# Surrogate-model predictions

With ML-r²SCAN+rVV10 shifted to the HSE06 gap, we obtain for hexagonal La₃AgGeSe₇ in P6₃ a refractive index perpendicular to the c axis at 589 nm of 3.1.

Calculations on trigonal BaSnNpO₆ in P312 with ML-r²SCAN+U shifted to the HSE06 gap yield a refractive index perpendicular to the c axis at 589 nm of 2.0.

Calculations on trigonal Ba₂CaBi₂ in P-3m1 with ML-r²SCAN shifted to the HSE06 gap with spin–orbit coupling yield a refractive index perpendicular to the c axis at 589 nm of 3.5.

Calculations on rhombohedral LiCd₂AlS₄ in R3 with ML-r²SCAN shifted to the HSE06 gap yield a refractive index perpendicular to the c axis at 589 nm of 2.2.

With ML-r²SCAN shifted to the HSE06 gap, we obtain for melilite-type Ca₂MgGe₂O₇ a refractive index perpendicular to the c axis at 589 nm of 1.7.

With ML-r²SCAN+rVV10 shifted to the HSE06 gap, we obtain for tetragonal MgIn₂SeS₃ in P-42m a refractive index perpendicular to the c axis at 589 nm of 2.4.

Calculations on hexagonal Ba₃Pt₂TiO₉ in P6₃/mmc with ML-r²SCAN+U shifted to the HSE06 gap yield a refractive index perpendicular to the c axis at 589 nm of 2.4.

Calculations on rhombohedral CsAgSn₂Br₆ in R3 with ML-r²SCAN+rVV10 shifted to the HSE06 gap yield a refractive index perpendicular to the c axis at 589 nm of 2.4.

With ML-r²SCAN+rVV10 shifted to the HSE06 gap, we obtain for rhombohedral MgCdPo₂ in R3m a refractive index perpendicular to the c axis at 589 nm of 3.1.

Calculations on tetragonal NaLaMo₂O₈ in I-4 with ML-r²SCAN+U shifted to the HSE06 gap yield a refractive index perpendicular to the c axis at 589 nm of 2.1.

Calculations on trigonal HgAuMnBr in P3m1 with ML-r²SCAN+rVV10 shifted to the HSE06 gap yield a refractive index perpendicular to the c axis at 589 nm of 3.4.

With ML-r²SCAN shifted to the HSE06 gap, we obtain for KAgSeF6 in P312 a refractive index perpendicular to the c axis at 589 nm of 1.6.

With ML-r²SCAN shifted to the HSE06 gap, we obtain for trigonal Ag₂LiCrH₆ in P-3m1 a refractive index perpendicular to the c axis at 589 nm of 2.3.

With ML-r²SCAN shifted to the HSE06 gap, we obtain for rhombohedral TmLiOS in R-3m a refractive index perpendicular to the c axis at 589 nm of 2.1.

Calculations on K2TlCr3F12 in R-3m with ML-r²SCAN shifted to the HSE06 gap yield a refractive index perpendicular to the c axis at 589 nm of 1.6.

With ML-r²SCAN shifted to the HSE06 gap, we obtain for tetragonal BeZrN₂ in I-42d a refractive index perpendicular to the c axis at 589 nm of 2.6.

With ML-r²SCAN+rVV10 shifted to the HSE06 gap, we obtain for tetragonal K₃TlI₄ in I4/mmm a refractive index perpendicular to the c axis at 589 nm of 2.0.

Calculations on tetragonal Rb₂MgCrF₆ in I4/mmm with ML-r²SCAN+U shifted to the HSE06 gap yield a refractive index perpendicular to the c axis at 589 nm of 1.5.

Calculations on trigonal PdMnF₆ in P-31c with ML-r²SCAN shifted to the HSE06 gap yield a refractive index perpendicular to the c axis at 589 nm of 2.8.

Calculations on trigonal Cs₃BaNbSnF₁₁ in P31m with ML-r²SCAN shifted to the HSE06 gap yield a refractive index perpendicular to the c axis at 589 nm of 1.6.

With ML-r²SCAN+rVV10 shifted to the HSE06 gap, we obtain for trigonal KHgIrBr₆ in P312 a refractive index perpendicular to the c axis at 589 nm of 2.2.

Calculations on NaCd2AlS4 in I-42m with ML-r²SCAN+rVV10 shifted to the HSE06 gap yield a refractive index perpendicular to the c axis at 589 nm of 2.2.

With ML-r²SCAN shifted to the HSE06 gap, we obtain for trigonal BaGa₄O₇ in P-31c a refractive index perpendicular to the c axis at 589 nm of 1.8.

With ML-r²SCAN+rVV10 shifted to the HSE06 gap, we obtain for hexagonal Cs₅K₅CuP₄Au in P6₃/mmc a refractive index perpendicular to the c axis at 589 nm of 2.9.

Calculations on rhombohedral MgCdTe₂ in R3m with ML-r²SCAN+rVV10 shifted to the HSE06 gap yield a refractive index perpendicular to the c axis at 589 nm of 2.7.

Calculations on Na2RbPuBr6 in R3 with ML-r²SCAN+rVV10 shifted to the HSE06 gap yield a refractive index perpendicular to the c axis at 589 nm of 1.7.

With ML-r²SCAN+rVV10 shifted to the HSE06 gap, we obtain for rhombohedral MgGeBr₄ in R-3m a refractive index perpendicular to the c axis at 589 nm of 2.3.

Calculations on tetragonal Cs₂TcOF₅ in I4mm with ML-r²SCAN+rVV10 shifted to the HSE06 gap yield a refractive index perpendicular to the c axis at 589 nm of 1.6.

With ML-r²SCAN shifted to the HSE06 gap, we obtain for hexagonal CdTcO₃ in P6₃/mmc a refractive index perpendicular to the c axis at 589 nm of 2.7.

Calculations on hexagonal MgBe₂N₂ in P6₃/mmc with ML-r²SCAN shifted to the HSE06 gap with spin–orbit coupling yield a refractive index perpendicular to the c axis at 589 nm of 2.1.

With ML-r²SCAN shifted to the HSE06 gap, we obtain for rhombohedral Li₄YNp₃S₈ in R-3m a refractive index perpendicular to the c axis at 589 nm of 3.0.

With ML-r²SCAN+rVV10 shifted to the HSE06 gap, we obtain for rhombohedral Cs₂AgIrCl₆ in R-3 a refractive index perpendicular to the c axis at 589 nm of 2.1.